Approximate values from a learned model:

The (001) surface of AgCa4ZnO8 (space group I-4m2) was studied in ML-r2SCAN meta-GGA, where its adsorption energy of Cl by r2SCAN equals -0.09 eV.
tetragonal YNi2Sb2 (space group P4/nmm) was studied in ML-r2SCAN meta-GGA, where its plasma frequency equals 3.84 eV.
the bismite-structured Bi2O3 (−101)/NiAl (110) interface was studied in ML-r2SCAN+rVV10 with HSE06 band edges, where its electron barrier equals 1.29 eV.
melt-quenched amorphous Hf0.39Zr0.36Al0.25O1.483N0.262 was studied in ML-r2SCAN with HSE06's shift (remark: a learned potential made the glass; this method failed a lab check), where its estimated Tauc gap equals 4.05 eV.
Within ML-HSE06 hybrid DFT, S on O's site in Au2(MoO3)2(MoO4) (space group Cmc21) (remark: further charges may be stable) is found to have a transition level above valence band (+1/0) of 0.42 eV.
Within ML-r2SCAN+rVV10 with HSE06 band edges, R-3m PtCoO2(0001) on P3121 Se(10-10) (remark: this method failed a lab check) is found to have an electron barrier of 0.99 eV.
The bismuth–cadmium anti-site defect pair in rhombohedral CdBi4As4S (space group R3m) (charge: 0) was studied in ML-r2SCAN meta-GGA, where its energy to exchange two nearby atoms equals 0.44 eV.
Within ML-r2SCAN+rVV10, Sb(0001) on LaOCl(001) (matlockite structure) (remark: this method failed a lab check) is found to have a work of separation of 0.23 J/m².
Ba2Sr14NbNi3 (space group P-42m) was studied in ML-r2SCAN meta-GGA, where its formation energy equals 0.08 eV per atom.
A N-on-O substitution (N_O) in orthorhombic barium digermanate (BaGe2O5) (space group Cmce) was studied in ML-r2SCAN with HSE06 band edges (remark: further charges may be stable), where its transition level above valence band (0/-1) equals 1.78 eV.
ZrO2 covered by crystalline Ta3AlN4 was studied in ML-r2SCAN meta-GGA (remark: a learned potential made the glass; this method failed a lab check), where its effective work function equals 3.93 eV.
Within ML-HSE06 hybrid DFT, interstitial Nb in Ca2Nb2O7 (space group C2/m) (remark: further charges may be stable) is found to have a transition level above valence band (+1/0) of 4.30 eV.